Machine-learning estimates, not calculations

We ran surrogate r2SCAN+rVV10 on the TiTc(111)/WO3(001) interface (remark: this method failed a lab check: work of separation) and found that its work of separation is 3.03 J/m². We ran surrogate r2SCAN+rVV10 on the Zr5Ge3(0001)/AlP(111)B interface (remark: this method failed a lab check: work of separation) and found that its work of separation is 2.88 J/m².